Estimates from a network trained on simulations for real and hypothetical materials (not simulated directly).

ML-r2SCAN with hybrid band edges gives amorphous Hf0.7Ba0.3O2 on monolayer WS2 (remark: a learned potential made the glass; this method failed a lab check) a ΔE_c (Hf0.7Ba0.3O2 relative to WS2) of 2.82 eV.

ML-r2SCAN with hybrid band edges predicts that amorphous La2Zr2O7 on 4H-SiC (remark: a learned potential made the glass; this method failed a lab check) has a ΔE_c (La2Zr2O7 relative to 4H-SiC) of 0.32 eV.

ML-r2SCAN with hybrid band edges gives B0.8Na0.2O1.4/AlGaAs2 (remark: a learned potential made the glass; this method failed a lab check) a ΔE_c (B0.8Na0.2O1.4 relative to AlGaAs2) of 2.55 eV.

ML-r2SCAN with hybrid band edges gives B0.6Be0.4O1.3/InAs (remark: a learned potential made the glass; this method failed a lab check) a ΔE_c (B0.6Be0.4O1.3 relative to InAs) of 5.11 eV.

ML-r2SCAN with hybrid band edges predicts that Al0.8In0.2O1.5/WSe2 monolayer (remark: a learned potential made the glass; this method failed a lab check) has a ΔE_c (Al0.8In0.2O1.5 relative to WSe2) of 0.16 eV.

ML-r2SCAN with hybrid band edges gives SiTiO4/3C-SiC (remark: a learned potential made the glass; this method failed a lab check) a ΔE_c (SiTiO4 relative to 3C-SiC) of 1.64 eV.

ML-r2SCAN with hybrid band edges gives Hf0.7Y0.3O1.85/WSe2 monolayer (remark: a learned potential made the glass; this method failed a lab check) a ΔE_c (Hf0.7Y0.3O1.85 relative to WSe2) of 1.97 eV.

ML-r2SCAN with hybrid band edges predicts that SiO1.71N0.19/4H-SiC (remark: a learned potential made the glass; this method failed a lab check) has a ΔE_c (Si1O1.71N0.19 relative to 4H-SiC) of 2.93 eV.

ML-r2SCAN with hybrid band edges gives Al0.5Ba0.5O1.07N0.12/GaP (remark: a learned potential made the glass; this method failed a lab check) a ΔE_c (Al0.5Ba0.5O1.07N0.12 relative to GaP) of 1.15 eV.

ML-r2SCAN with hybrid band edges gives TbO0.91N0.39/4H-SiC (remark: a learned potential made the glass; this method failed a lab check; 4f levels left out) a ΔE_c (Tb1O0.91N0.39 relative to 4H-SiC) of -0.46 eV.

ML-r2SCAN with hybrid band edges predicts that La0.9Mg0.1O1.45/MoTe2 monolayer (remark: a learned potential made the glass; this method failed a lab check) has a ΔE_c (La0.9Mg0.1O1.45 relative to MoTe2) of 3.21 eV.

ML-r2SCAN with hybrid band edges predicts that amorphous Ho0.6Si0.4O1.7 on Si (remark: a learned potential made the glass; this method failed a lab check; 4f levels left out) has a ΔE_c (Ho0.6Si0.4O1.7 relative to Si) of 2.06 eV.

ML-r2SCAN with hybrid band edges predicts that Si0.9Ge0.1O2/InP (remark: a learned potential made the glass; this method failed a lab check) has a ΔE_c (Si0.9Ge0.1O2 relative to InP) of 3.98 eV.

ML-r2SCAN with hybrid band edges predicts that Be0.9Lu0.1O0.64N0.27/GaN (remark: a learned potential made the glass; this method failed a lab check) has a ΔE_c (Be0.9Lu0.1O0.64N0.27 relative to GaN) of 2.23 eV.

ML-r2SCAN with hybrid band edges gives Ti0.6Hf0.4O2/InGaAs2 (remark: a learned potential made the glass; this method failed a lab check) a ΔE_c (Ti0.6Hf0.4O2 relative to InGaAs2) of 1.77 eV.

ML-r2SCAN with hybrid band edges gives Al2Ca2O5/Ge (remark: a learned potential made the glass; this method failed a lab check) a ΔE_c (Al2Ca2O5 relative to Ge) of 2.73 eV.

ML-r2SCAN with hybrid band edges predicts that amorphous Nb0.6Hf0.4O2.3 on GaP (remark: a learned potential made the glass; this method failed a lab check) has a ΔE_c (Nb0.6Hf0.4O2.3 relative to GaP) of 0.38 eV.

ML-r2SCAN with hybrid band edges predicts that Nb2Ti2O9/GaN (remark: a learned potential made the glass; this method failed a lab check) has a ΔE_c (Nb2Ti2O9 relative to GaN) of 0.71 eV.

ML-r2SCAN with hybrid band edges gives amorphous Al0.5Si0.5O0.7N0.7 on monolayer MoS2 (remark: a learned potential made the glass; this method failed a lab check) a ΔE_c (Al0.5Si0.5O0.7N0.7 relative to MoS2) of 2.08 eV.

ML-r2SCAN with hybrid band edges gives Ti0.9P0.1O2.05/4H-SiC (remark: a learned potential made the glass; this method failed a lab check) a ΔE_c (Ti0.9P0.1O2.05 relative to 4H-SiC) of -0.16 eV.

ML-r2SCAN with hybrid band edges predicts that Al0.9In0.1O1.5/4H-SiC (remark: a learned potential made the glass; this method failed a lab check) has a ΔE_c (Al0.9In0.1O1.5 relative to 4H-SiC) of 0.00 eV.

ML-r2SCAN with hybrid band edges gives amorphous Sm2Ca2O5 on 4H-SiC (remark: a learned potential made the glass; this method failed a lab check; 4f levels left out) a ΔE_c (Sm2Ca2O5 relative to 4H-SiC) of -0.49 eV.

ML-r2SCAN with hybrid band edges predicts that amorphous Ga1O1.29N0.14 on Si (remark: a learned potential made the glass; this method failed a lab check) has a ΔE_c (Ga1O1.29N0.14 relative to Si) of -0.63 eV.

ML-r2SCAN with hybrid band edges predicts that Nb0.7Si0.3O1.43P0.61/InP (remark: a learned potential made the glass; this method failed a lab check) has a ΔE_c (Nb0.7Si0.3O1.43P0.61 relative to InP) of 1.69 eV.

ML-r2SCAN with hybrid band edges gives Nd0.6Ta0.4O1.16N0.5/4H-SiC (remark: a learned potential made the glass; this method failed a lab check; 4f levels left out) a ΔE_c (Nd0.6Ta0.4O1.16N0.5 relative to 4H-SiC) of -0.10 eV.

ML-r2SCAN with hybrid band edges gives amorphous Ta0.6La0.4O2.1 on GaAs (remark: a learned potential made the glass; this method failed a lab check) a ΔE_c (Ta0.6La0.4O2.1 relative to GaAs) of 1.71 eV.

ML-r2SCAN with hybrid band edges gives Al0.5B0.5O0.6N0.6/WS2 monolayer (remark: a learned potential made the glass; this method failed a lab check) a ΔE_c (Al0.5B0.5O0.6N0.6 relative to WS2) of 2.01 eV.

ML-r2SCAN with hybrid band edges gives amorphous Nb0.7Ta0.3O2.5 on Ga2AsSb (remark: a learned potential made the glass; this method failed a lab check) a ΔE_c (Nb0.7Ta0.3O2.5 relative to Ga2AsSb) of 1.03 eV.

ML-r2SCAN with hybrid band edges predicts that Ga0.6B0.4O1.29N0.14/4H-SiC (remark: a learned potential made the glass; this method failed a lab check) has a ΔE_c (Ga0.6B0.4O1.29N0.14 relative to 4H-SiC) of 0.05 eV.

ML-r2SCAN with hybrid band edges gives Nb2O5/MoSe2 monolayer (remark: a learned potential made the glass; this method failed a lab check) a ΔE_c (Nb2O5 relative to MoSe2) of -0.14 eV.

ML-r2SCAN with hybrid band edges predicts that Ta0.7Sc0.3O2.2/Si (remark: a learned potential made the glass; this method failed a lab check) has a ΔE_c (Ta0.7Sc0.3O2.2 relative to Si) of 0.83 eV.

ML-r2SCAN with hybrid band edges predicts that Ge0.9Ba0.1O1.9/InAlAs2 (remark: a learned potential made the glass; this method failed a lab check) has a ΔE_c (Ge0.9Ba0.1O1.9 relative to InAlAs2) of 0.58 eV.